ML-r²SCAN predicts that Mg4AgBi [C2/c] has an interconnect figure of merit ρλ of 22.6 ×10⁻¹⁶ Ω m².
ML-r²SCAN predicts that La3Rh4In2F2 [P-3m1] has an interconnect figure of merit ρλ of 29.4 ×10⁻¹⁶ Ω m².
ML-r²SCAN predicts that MnZn3Sn3Ru2O12 [Pmc2_1, #26] has an interconnect figure of merit ρλ of 230 ×10⁻¹⁶ Ω m².
ML-r²SCAN gives LaFePt4 [Cmcm, #63] an interconnect figure of merit ρλ of 22.5 ×10⁻¹⁶ Ω m².
ML-r²SCAN gives Sc4Cu2InGa [R-3m, #166] an interconnect figure of merit ρλ of 18.4 ×10⁻¹⁶ Ω m².
ML-r²SCAN predicts that LaAgGaSc2 [Imm2, #44] has an interconnect figure of merit ρλ of 23.3 ×10⁻¹⁶ Ω m².
ML-r²SCAN predicts that Ca5Pt3 [I4/mcm] has an interconnect figure of merit ρλ of 34.0 ×10⁻¹⁶ Ω m².
ML-r²SCAN predicts that AlCu8Ge3Pd2 [C2, #5] has an interconnect figure of merit ρλ of 13.8 ×10⁻¹⁶ Ω m².
ML-r²SCAN predicts that Ti3CuGa3 [C2/m] has an interconnect figure of merit ρλ of 24.6 ×10⁻¹⁶ Ω m².
ML-r²SCAN predicts that SrLaPdSi2 [C2/m] has an interconnect figure of merit ρλ of 29.4 ×10⁻¹⁶ Ω m².
ML-r²SCAN gives Y6Mg4In3Cu8Pd6 [P4/mbm, #127] an interconnect figure of merit ρλ of 16.9 ×10⁻¹⁶ Ω m².
ML-r²SCAN predicts that CsCo24Ge26 [Pm, #6] has an interconnect figure of merit ρλ of 35.8 ×10⁻¹⁶ Ω m².